Machine-learning estimates, not calculations

* cubic KI(100)/rhombohedral IrF3(10-14) interface: ML-estimated r²SCAN+rVV10 work of separation 1.21 J/m²
* cubic BN(100)/orthorhombic CuSbS2(001) interface: ML-estimated r²SCAN+rVV10 work of separation 0.87 J/m²
* Sr(001)–Al-terminated Nb2AlC(0001) interface: ML-estimated r²SCAN+rVV10 (remark: this method has passed no lab check, and failed one on pairs that react) work of separation 1.55 J/m²
* cubic LiTl(110)/tetragonal CuGaSe2(101) interface: ML-estimated r²SCAN+rVV10 (remark: this method failed a lab check: work of separation) work of separation 0.95 J/m²
* Co(0001)–RuO2(100) interface: ML-estimated r²SCAN+rVV10 (remark: this method has passed no lab check, and failed one on pairs that react) work of separation 3.08 J/m²
* P63/mmc BN(0001) on P42/mnm CoF2(100): ML-estimated r²SCAN+rVV10 work of separation 0.32 J/m²
* hexagonal Ru(10-10)/tetragonal NbGa3(101) interface: ML-estimated r²SCAN+rVV10 work of separation 4.3 J/m²
* V(110)–PbWO4(001) interface: ML-estimated r²SCAN+rVV10 (remark: this method failed a lab check: a work of adhesion's change between two substrates) work of separation 2.58 J/m²
* Ca(001) on BaF2(110) (fluorite structure): ML-estimated r²SCAN+rVV10 (remark: this method failed a lab check: a work of adhesion's change between two substrates) work of separation 0.61 J/m²
* cubic LaRh2(100)/orthorhombic InSbS3(001) interface: ML-estimated r²SCAN+rVV10 (remark: this method failed a lab check: work of separation) work of separation 2.13 J/m²
* Fm-3m CoSi2(111) on Pm-3m LaSn3(111): ML-estimated r²SCAN+rVV10 work of separation 2.18 J/m²
* tetragonal Y2BiO2(103)/tetragonal CuAu(101) interface: ML-estimated r²SCAN+rVV10 work of separation 1.52 J/m²